Machine-learning estimates (not calculations):

Q: What does ML-HSE06 + spin-orbit coupling give for the Ga0.3125Al0.6875P/In0.5625Al0.3125Ga0.125P interface on AlAs0.875Sb0.125(001) (remark: this method failed a lab check)?
A: The electron barrier from the first layer into the second is 0.5 eV.

Q: What does ML-HSE06 + spin-orbit coupling give for Si0.25Ge0.75/Si0.65625Ge0.25Sn0.09375 on Si0.25Ge0.75(001) (remark: this method failed a lab check)?
A: The electron barrier from the first layer into the second is -0.3 eV.

Task: estimate the ML-HSE06 + spin-orbit coupling result for the In0.125Al0.1875Ga0.6875As/Al0.25Ga0.75As0.8125Sb0.1875 interface on GaAs(001) (remark: this method failed a lab check).
Answer: electron barrier from the first layer into the second 0.2 eV

Q: What does ML-HSE06 + spin-orbit coupling give for In0.4375Ga0.5625As/In0.3125Al0.6875As0.875Sb0.125 on InP(001) (remark: this method failed a lab check)?
A: The electron barrier from the first layer into the second is 0.7 eV.

Task: estimate the ML-HSE06 + spin-orbit coupling result for the Al0.0625In0.9375As/GaSb interface on In0.3125Ga0.6875As(001) (remark: this method failed a lab check).
Answer: electron barrier from the first layer into the second 0.9 eV

Task: estimate the ML-HSE06 + spin-orbit coupling result for the Al0.125In0.875As/GaSb0.25As0.75 interface on In0.4375Al0.5625P(110) (remark: this method failed a lab check).
Answer: electron barrier from the first layer into the second 0.5 eV

Task: estimate the ML-HSE06 + spin-orbit coupling result for the GaSb0.4375As0.5625/Al0.1875In0.8125As interface on AlAs(001) (remark: this method failed a lab check).
Answer: electron barrier from the first layer into the second -0.5 eV

Q: What does ML-HSE06 + spin-orbit coupling give for the Cd0.8125Zn0.1875S/InP0.3125As0.6875 interface on In0.1875Ga0.8125As(110) (remark: this method failed a lab check)?
A: The electron barrier from the first layer into the second is 0.0 eV.

Q: What does ML-HSE06 + spin-orbit coupling give for In0.0625Ga0.9375As/In0.125Al0.25Ga0.625As on In0.8125Ga0.1875As(110) (remark: this method failed a lab check)?
A: The electron barrier from the first layer into the second is 0.3 eV.

Q: What does ML-HSE06 + spin-orbit coupling give for the Mg0.625Cd0.375Te/CdTe interface on CdSe0.625Te0.375(001) (remark: this method failed a lab check)?
A: The electron barrier from the first layer into the second is -0.6 eV.

Q: What does ML-HSE06 + spin-orbit coupling give for In0.1875Al0.8125As0.9375P0.0625/Si0.5Ge0.5 on Si0.5Ge0.5(001) (remark: this method failed a lab check)?
A: The electron barrier from the first layer into the second is -0.1 eV.

Q: What does ML-HSE06 + spin-orbit coupling give for the Al0.875Ga0.125As0.25P0.6875Sb0.0625/Al0.9375In0.0625P interface on Al0.9375Ga0.0625As(001) (remark: this method failed a lab check)?
A: The electron barrier from the first layer into the second is -0.1 eV.